Rough figures, taken from calculations and perturbed at random

## cadmium telluride, V_Te defect
approximate HSE results
E(0/2+) - E_VBM: 0.83 eV

## CaF2 (Fm-3m), vacancy of Ca next to interstitial F
approximate HSE results
E(2-/1-) - E_VBM: 2.75 eV

## diamond (carbon), S_C-N_C pair
approximate HSE results
pairing energy (energy cost of separating the pair) for neutral pair from neutral constituents: 2.68 eV

## ferroelectric orthorhombic hafnium oxide, Y_Hf-Ti_Hf pair
approximate HSE results
E(1-/0) - E_VBM: 0.13 eV

## boron nitride (No. 216), V_N-Si_B pair
approximate HSE results
E(2-/1-) - E_VBM: 4.83 eV

## alpha-quartz silica, N_O-C_O pair
approximate HSE results
remark: C_O–N_O(-3) may not be converged
pairing energy (energy cost of separating the pair) for C_O^2- + N_O^1- → (C_O-N_O)^3-: -1.34 eV

## HZO (No. 7), W_Hf-Mg_Hf pair, chemically ordered alloy
approximate HSE results
remark: some electrons of Mg_Hf–W_Hf(-5) may be the host's own; Mg_Hf–W_Hf(-5) may not be converged; some electrons of Mg_Hf–W_Hf(-6) may be the host's own; Mg_Hf–W_Hf(-6) may not be converged
E(6-/5-) - E_VBM: 5.33 eV

## aluminum nitride, V_N-Zr_Al pair
approximate HSE results
E(2-/1-) - E_VBM: 4.94 eV